A fitted model's guesses for real and hypothetical materials (not simulated directly).

According to ML-r2SCAN+rVV10, VTe2/monolayer MoTe2 has a rigid work of separation of 0.31 J/m^2.
According to ML-DFT (r2SCAN), Ca4OF6 in P42/nmc (remark: without LO-TO splitting) has a highest Γ-point phonon frequency of 491 cm^-1.
According to ML-hybrid DFT (HSE06), AlIn3Ga2P6 in P2221 has an estimated band-gap energy of 2.03 eV.
According to ML-DFT (r2SCAN), Ga3CuO6 in No. 148 (remark: without LO-TO splitting) has a highest Γ-point phonon frequency of 693 cm^-1.
At the ML-DFT (r2SCAN) level, Ga4AuLa in No. 187 shows an E_form of -0.49 eV per atom.
At the ML-r2SCAN+rVV10 level, Sb2Te9Pd5Pt in P-3m1 shows a compression modulus of 67 GPa.
According to ML-DFT (r2SCAN), RhNi2Ga3ScCa2 in No. 2 has a bulk resistivity at room temperature of 42.2 uOhm cm.
At the ML-r2SCAN+rVV10 level, two-layer NbOsSe4 (remark: this method failed a lab check) shows an energy per unit area required to separate the layers of 0.366 J/m^2.
According to ML-r2SCAN with HSE06 band edges, a N-for-S substitution (N_S) in AIS in No. 122 (remark: further charges may be stable) has a (−1/0) defect level above the top of the valence band of 0.68 eV.
At the ML-r2SCAN with HSE06's shift level, melt-quenched amorphous LaZrWOx (La:Zr:W = 38:35:27) (remark: a learned potential made the glass; this method failed a lab check) shows an estimated Tauc gap of 4.42 eV.
At the ML-DFT (r2SCAN) level, the CdS(000-1)/NbSi2 interface shows an interface energy of 1.27 J/m^2.
At the ML-HSE06 + SOC level, Al0.625Ga0.375As0.8125P0.1875/In0.125Al0.875As0.8125P0.1875 on Ge(110) (remark: this method failed a lab check) shows a conduction band discontinuity ΔEc (positive if higher in In0.125Al0.875As0.8125P0.1875) of -0.17 eV.
According to ML-DFT (r2SCAN), W5Y36TeO72 in No. 2 has a conduction-band effective mass of 7.1 m₀.
At the ML-HSE06 + SOC level, the Mg0.5625Hg0.4375Te/CdTe heterojunction on MgTe(110) (remark: this method failed a lab check) shows a conduction band discontinuity ΔEc (positive if higher in CdTe) of 0.12 eV.
At the ML-r2SCAN+rVV10 level, the (130) surface of LaCeSe2S in Cmcm shows a WF of 3.55 eV.
At the ML-r2SCAN+rVV10 level, CaK2I2Cl2 in No. 139 (remark: without LO-TO splitting) shows a highest Γ-point phonon frequency of 261 cm^-1.